Values estimated by a neural network for known or invented materials.

BaCaSiS4 [P21/m] by ML-r2SCAN+rVV10 -> elastic constant (C12) 18 GPa
Pd5SbSe [P4/mmm, #123] by ML-DFT (r2SCAN) -> elastic constant (C12) 116 GPa
Au4Ga13Zn3Sc2 [P2/c, #13] by ML-DFT (r2SCAN) -> elastic constant (C12) 65 GPa
Al4Pd2Sc3 [C2/m, #12] by ML-DFT (r2SCAN) -> elastic constant (C12) 72 GPa
C6H6N4O8 [P-1, #2] by ML-DFT (r2SCAN) -> elastic constant (C12) 12 GPa
PdHg2Sn6Ca2 [P6_3/mmc, #194] by ML-DFT (r2SCAN) -> elastic constant (C12) 46 GPa
Au3Rh3Ti3La2 [P-31c, #163] by ML-DFT (r2SCAN) -> elastic constant (C12) 105 GPa
NaPtO(P2O7) [P212121] by ML-r2SCAN+U -> elastic constant (C12) 27 GPa
NaPSe [Pca2_1, #29] by ML-r2SCAN+rVV10 -> elastic constant (C12) 15 GPa
NiCa2N2 [I4/mmm, #139] by ML-DFT (r2SCAN) -> elastic constant (C12) 51 GPa
V5GaSn2 [I4/mcm] by ML-DFT (r2SCAN) -> elastic constant (C12) 52 GPa
NiCo3Sc2La7 [F-43m, #216] by ML-DFT (r2SCAN) -> elastic constant (C12) 33 GPa
AgFe7 [Im-3m, #229] by ML-DFT (r2SCAN) -> elastic constant (C12) 138 GPa
Mn2PtSc [P4/n, #85] by ML-DFT (r2SCAN) -> elastic constant (C12) 75 GPa
FeCaSiH [P3m1, #156] by ML-DFT (r2SCAN) -> elastic constant (C12) 40 GPa
RhGa2In3YbSr2 [P-62m, #189] by ML-DFT (r2SCAN) -> elastic constant (C12) 37 GPa